Surrogate-model predictions

When P63/mmc TiSe(10-10) on Fm-3m Pt(111) is calculated with estimated r2SCAN+rVV10, the ideal work of separation (W_sep) is 2.87 J m-2.